Values estimated by a neural network

compound, space group, functional, static dielectric constant
Sr8Eu4Ta3AsO24, "P21/c, no. 14", ML-r²SCAN and HSE06, 27.6
TlNdMo2O8, P4/nnc, ML-B3LYP, 13.3
InBP2, P-4m2, ML-r²SCAN, 13.4
Si3Sn4Ge2Se12, "P-1, no. 2", ML-r²SCAN and r²SCAN+rVV10, 25.8